# Machine-learning estimates for materials that may not exist (not calculations)

formula, space group, functional, predicted energy band gap [eV]
Ba3BiAs, No. 62, ML-HSE, 1.16
ScTiSbO6, No. 102, ML-HSE, 3.68
Tl2Mn2CrTe6, No. 12, ML-HSE, 0.00
Mg2Zr2TiMnO8, No. 51, ML-HSE, 1.79
K2U3O8(SeO3)2, No. 8, ML-HSE, 3.96
ordered Ba0.5Sr0.25Ca0.25Se, No. 144, ML-HSE, 2.90
Sr6Y2O9, No. 64, ML-HSE, 4.75
Y2SrSe, No. 166, ML-HSE, 0.00
Pt2TeSe4, No. 157, ML-HSE, 0.00
BiGaTiS5, P21/c, ML-HSE, 1.41
Na4Mg5Al2SiP8, No. 1, ML-HSEsol, 2.34
Ag3ScTe3, R-3, ML-HSE, 1.42
Ag16Mg8Ge7S28(CS4), No. 82, ML-G0W0 with spin-orbit coupling, 2.38
NiNb2O6, No. 51, ML-HSE, 3.16
U4Tl3IBr8O4, Cm, ML-DD-r2SCANH with spin-orbit coupling, 2.50
Cu2HgSnTe3Se, No. 8, ML-HSE, 0.25